Estimates, from a fitted model

For each compound: ML-estimated Debye temperature Θ_D [K]; ML-estimated melting point [kelvins]; ML-estimated bulk modulus B [gigapascals]
Ba₀.₉₂La₀.₀₈Si₃Au: 350 1415 82
Cu2Sb2S5: 250 794 44.4
V₀.₈Nb₀.₂: 330 1966 172
PbCu₃: 230 976 98
In6P17Pd6: 320 1065 97
ErCu3.8Au0.2Ag: 270 1287 119
Mo0.85W0.15Se2: 250 1494 47.0
NbV2: 320 2087 185